# Neural-network predictions for materials that may not exist

ML-DFT-HSE06 run on monoclinic K2TiIn6Pd2S13 (C2/m, No. 12) finished: predicted energy band gap = 1.40 eV
ML-DFT-HSE06 run on hexagonal MgPt3Ga2 (P6/mmm, No. 191) finished: predicted energy band gap = 0.00 eV
ML-DFT-HSE06 run on RbLiGeF6 (P63mc) finished: predicted energy band gap = 8.99 eV
ML-DFT-HSE06 run on tetragonal Mg3SiO6 (P4/n, No. 85) finished: predicted energy band gap = 5.49 eV